Rough figures, taken from calculations and perturbed at random.

If approximate r2SCAN with HSE06 band edges is used for a MnSi contact on c-BN (110) (remark: this method failed its lab check), the resulting hole barrier height is 3.0 eV.
The value we adopt for the approximate r2SCAN with HSE06 band edges hole barrier height of NbC on InAs(110) (remark: this method failed a lab check: a barrier's change between two contacts on one III–V crystal; this method failed a lab check: a barrier's change between two nitrides or other such compounds on Si or Ge) is 1.1 eV.
When a ZrNi2Si2 contact on β-Ga2O3 (001) (remark: this method failed its lab check) is treated with approximate r2SCAN with HSE06 band edges, the hole barrier height is about 4.75 eV.
Next is an ErH2 contact on c-BN (110) (remark: this method failed its lab check; 4f levels left out), where approximate r2SCAN with HSE06 band edges puts the hole barrier height at 2.54 eV.
The approximate r2SCAN with HSE06 band edges prediction for the hole barrier height of ScZn on 3C-SiC(110) (remark: this method failed its lab check) is 1.74 eV.
Approximate r2SCAN with HSE06 band edges puts the hole barrier height for a Zr2Si contact on AlN (10-10) (remark: this method failed its lab check) at about 2.99 eV.
Checked the approximate r2SCAN+rVV10 with HSE06 band edges hole barrier height for Fm-3m LaS(100) on Pnma GeSe(100) (remark: this method failed a lab check: a barrier's change between two metals on one substrate) and got about 1.6 eV.
